Estimates for ideal, clean interfaces

| compound | functional | remark | work of separation [J/m²] |
|---|---|---|---|
| Pm-3n W(111) on R3m InSe(0001) | ML-predicted r2SCAN+rVV10 | this method failed a lab check: work of separation | 2.26 |
| MoO3(100) [Pnma] grown on SrF2(111) [Fm-3m] | ML-predicted r2SCAN+rVV10 | - | 0.25 |
| P63/mmc V2AlC(0001) on I4/mmm Tb2O2Te(103) | ML-predicted r2SCAN+rVV10 | this method failed a lab check: work of separation | 2.3 |
| F-43m GaAs(111)B on R-3m NaErS2(0001) | ML-predicted r2SCAN+rVV10 | - | 0.83 |
| RuO2(110) [P4_2/mnm] grown on InGaSb2(100) [P-4m2] [zincblende (110)] | ML-predicted r2SCAN+rVV10 | this method failed a lab check: work of separation | 1.44 |
| Pm-3m YbPd(111) on Pm-3m LaPd3(100) | ML-predicted r2SCAN+rVV10 | - | 2.98 |
| R-3 MgPdF6(0001) on P63/mmc MoS2(0001) | ML-predicted r2SCAN+rVV10 | - | 0.42 |